Predictions of a model fitted to DFT (not first-principles results).

Crystal & Symmetry & System & Method & Surface energy [J m⁻²] \\
\hline
monoclinic BaTi2O5 & C2, #5 & (100) surface plane & ML-r2SCAN meta-GGA & 0.96 \\
cubic Ta3Al & Pm-3n, #223 & (110) surface plane & ML-r2SCAN meta-GGA & 2.48 \\
orthorhombic Sn3WO6 & Pnma, #62 & (101) surface plane & ML-r2SCAN meta-GGA & 0.17 \\
tetragonal Si6Ge2P4Pt3 & P-4m2, #115 & (001) surface plane & ML-r2SCAN meta-GGA & 1.13 \\
cubic NbCu24Co7 & Pm-3m, #221 & (100) surface plane & ML-r2SCAN meta-GGA & 1.87 \\
monoclinic NiPdNbTe3 & P2_1/m, #11 & (011) surface plane & ML-r2SCAN meta-GGA & 0.17 \\
wurtzite-kesterite Ag2ZnSiS4 & - & (010) surface plane & ML-r2SCAN+rVV10 & 0.43 \\
monoclinic ordered Ba0.5Ca0.5I2 & P2/m, #10 & (001) surface plane & ML-r2SCAN+rVV10 & 0.12 \\